Predictions of a model fitted to DFT for real and hypothetical materials (not simulated directly).

rhombohedral Pd2Sc3Mg3 [R-3m]
functional: ML-DFT-r2SCAN
C11: 113 GPa

AcCN2 [Pnma]
functional: ML-r2SCAN shifted to the HSE06 gap+SOC
absorption threshold for vertical transitions at α = 10 μm⁻¹: 4.18 eV

Al (110) (Fm-3m) on top of Sr2SnS4 (010) (Ama2)
functional: ML-r2SCAN+rVV10
potential step due to the interface dipole: 1.42 eV

monoclinic ScYBa2O5 [P21/c]
functional: ML-DFT-HSE06
estimated direct band gap: 4.89 eV

cubic MnZn6O8 [Fm-3m]
functional: ML-r2SCAN+U
phonon cut-off frequency ν_max: 627 1/cm

monoclinic InSrTlO4 [P21/m]
functional: ML-DFT-r2SCAN
ρ: 7.54 g cm⁻³

monoclinic Ir3Ni2Co4 [C2/m]
functional: ML-DFT-r2SCAN
total solar absorptance of an opaque surface: 29.7 %

amorphous titanium bismuth oxide (Ti0.89Bi0.11O1.945)
functional: ML-r2SCAN+rVV10
remark: a learned potential made the glass
average cation coordination number: 5.76